Estimates, from a fitted model

Columns: ML-estimated transverse speed of sound [km/s]; ML-estimated volume per atom [Å³]; ML-estimated linear thermal expansion coefficient [ppm/K]; ML-estimated melting temperature T_m [kelvin]
Eu0.92Ni4Sb6.73Sn5.27 | 2.37 22.6 13 1076
SrRhB₂ | 3.25 15.46 9 1812
TaMo₂ | 2.61 16.57 5.3 2858
La2Mg3Si3O12 (Ia-3d) | 3.86 11.74 8 1874
LuFe₃Bi₄O₁₁ | 2.25 13.78 7.8 1338
CdNi2Sb2Pd | 2.19 17.48 14 1164
Mg₁.₀₈Cd₀.₀₄Ir₀.₉₈Sb₀.₉ | 2.15 19.47 10 1559
Cs₀.₂K₀.₈O₁.₈₇ | 1.78 19.50 34 708
TiTaPd | 2.36 16.36 9 1823
LuGe0.2In0.8Au | 1.89 21.3 14 1428
Sm₁.₇₅Eu₀.₂₅O₃ | 2.90 15.50 8 2500
Mg₀.₉₂Ga₁.₉₈In₀.₀₂Se₄ | 2.07 25.0 9 1241
Nb2BaC (P63/mmc) | 2.56 20.1 7.7 1894
orthorhombic Ag₂Se₀.₉₈S₀.₀₂ (P2₁2₁2₁, orthorhombic) | 1.26 20.0 21 1126
Rh₀.₀₁Ru₀.₉₉ | 3.97 13.60 6.7 2534
Mg₂.₉Y₀.₁Sb₂ | 2.01 26.3 22 1266